Estimated by a model fitted to DFT

- beta-Ga2O3 (C2/m), Cd on Ga's site next to Re on Ga's site: ML-HSE06 (remark: shallow levels aren't counted) transition level above valence band (+1/0) 2.89 eV